Approximate values from a learned model (not simulated directly).

ML-r²SCAN predicts that the Fe–N antisite pair in iron mononitride in F-43m, #216 (charge: 0) has a formation energy of a close antisite pair of 7.78 eV.
ML-r²SCAN predicts that the Ir–Pd antisite pair in AuIr2Pd2 in P4/mmm, #123 (charge: 0) has a formation energy of a close antisite pair of 0.04 eV.
ML-r2SCAN+U predicts that the Ca–Ni antisite pair in CaNi4O8 in R-3m, #166 (charge: 0) has a formation energy of a close antisite pair of 2.66 eV.
ML-r²SCAN predicts that As and Zn on each other's sites in YZnAsO in P-3m1 (charge: 0) has a formation energy of a close antisite pair of 3.89 eV.
ML-r²SCAN predicts that Cs and Zr on each other's sites in Cs4Zr5O12 in P-3m1 (charge: 0) has a formation energy of a close antisite pair of 4.09 eV.
ML-r²SCAN predicts that the Pd–Sr antisite pair in SrPd2 in Fd-3m, #227 (charge: 0) has a formation energy of a close antisite pair of 3.41 eV.
ML-r²SCAN predicts that the Al–Ga antisite pair in La3Al2GaO9 in P-3m1, #164 (charge: 0) has a formation energy of a close antisite pair of 0.03 eV.
ML-r²SCAN predicts that the Bi–Hg antisite pair in Hg2Bi2O5 in Pnma, #62 (charge: 0) has a formation energy of a close antisite pair of 1.23 eV.
ML-r²SCAN predicts that Ta and Zr on each other's sites in ZrTa4S8 in P63/mmc (charge: 0) has a formation energy of a close antisite pair of 1.48 eV.
ML-r²SCAN gives Si and Zr on each other's sites in ZrGeSi in P-6m2 (charge: 0) a formation energy of a close antisite pair of 3.15 eV.
ML-r²SCAN predicts that the Co–Mn antisite pair in Co2MnAl in Fm-3m, #225 (charge: 0) has a formation energy of a close antisite pair of 0.01 eV.
ML-r2SCAN+rVV10 predicts that the Ca–P antisite pair in CaP2S6 in C2/c, #15 (charge: 0) has a formation energy of a close antisite pair of 2.91 eV.
ML-r2SCAN+U predicts that the Cu–Pd antisite pair in Cu2Pd3O8 in Cmmm, #65 (charge: 0) has a formation energy of a close antisite pair of 0.82 eV.
ML-r²SCAN predicts that Mo and La on each other's sites in La6MoS12 in P1 (charge: 0) has a formation energy of a close antisite pair of 2.74 eV.
ML-r²SCAN gives the La–Li antisite pair in LaLi5 in P6/mmm, #191 (charge: 0) a formation energy of a close antisite pair of 1.14 eV.
ML-r²SCAN gives As and Hf on each other's sites in Hf2CAs in P63/mmc (charge: 0) a formation energy of a close antisite pair of 7.83 eV.